Machine-learning estimates, not calculations

Calculations on WN(10-10) on Cu2CdSnS4(001) with estimated r2SCAN+rVV10 (remark: this method failed a lab check: work of separation) yield an interface separation energy of 0.63 J m⁻². With estimated r2SCAN+rVV10, we obtain for Ca(001) on TaN-ended Ta2N(10−11) (ε-Fe2N structure) (remark: this method has passed no lab check, and failed one on pairs that react) a work of interfacial separation per unit area of 1.91 J m⁻². Calculations on P4/mmm PdHg(101) on Fm-3m KI(110) with estimated r2SCAN+rVV10 (remark: this method failed a lab check: work of separation) yield an interface separation energy of 0.54 J m⁻². Calculations on Cr5B3(001) on CoSn(10-10) with estimated r2SCAN+rVV10 yield an interface separation energy of 4.16 J m⁻². Calculations on Cmcm ZrSi2(010) on I41/a SrZnF4(001) with estimated r2SCAN+rVV10 (remark: this method failed a lab check: work of separation) yield an interface separation energy of 1.39 J m⁻². With estimated r2SCAN+rVV10, we obtain for Pb(100) on Mo3Te4(01-12) an interface separation energy of 0.56 J m⁻². Calculations on AlB2(0001) on BaPd(111) with estimated r2SCAN+rVV10 yield an interface separation energy of 2.21 J m⁻². Calculations on TaMoN(001) on GdSb(100) with estimated r2SCAN+rVV10 yield an interface separation energy of 1.91 J m⁻².